{"formula": "SrGa2P2", "sg": "P63/mmc", "case": "P and Ga on each other's sites, charge: 0", "xc": "ML-r2SCAN", "formation energy of a close antisite pair [eV]": 3.14}
{"formula": "Nb5B6 (010) (Cmmm) deposited on BaS3 (100) (P-421m)", "xc": "ML-r2SCAN+rVV10 with HSE06 band edges", "remark": "this method failed a lab check", "Ec − EF at the interface [eV]": 1.31}
{"formula": "Zr2GeO6", "sg": "P2/c", "xc": "ML-HSE06", "estimated electronic band gap [eV]": 5.54}
{"formula": "TiSi31C32", "sg": "P-43m", "case": "C vacancy hopping, path: the easiest", "xc": "ML-r2SCAN on a learned potential's paths", "migration energy [eV]": 3.90}
{"formula": "CdIn2Se2S2", "sg": "F-43m", "xc": "ML-r2SCAN", "incompressibility [GPa]": 64}
{"formula": "TaFeGe (11-21) surface", "sg": "P-62m", "xc": "ML-r2SCAN", "vacuum work function [eV]": 4.52}
{"formula": "Au4GaSnSb2", "sg": "Fmmm", "xc": "ML-r2SCAN", "incompressibility [GPa]": 89}
{"formula": "Rh2In (01-11) surface", "sg": "P-3m1", "xc": "ML-r2SCAN", "vacuum work function [eV]": 4.69}
{"formula": "Al0.39Ti0.39Zr0.22O1.805 glass", "xc": "ML-r2SCAN+rVV10", "remark": "a learned potential made the glass", "Young's modulus [GPa]": 138}
{"formula": "Sc2SnC MAX phase (10-11) surface", "xc": "ML-r2SCAN+rVV10", "vacuum work function [eV]": 3.62}
{"formula": "Ca5Ag6SnTe7", "sg": "P-6", "xc": "ML-r2SCAN+rVV10", "incompressibility [GPa]": 47.9}
{"formula": "Li2Ni5MnO8", "sg": "Immm", "xc": "ML-r2SCAN+U", "effective mass (holes) [m_0]": 1.72}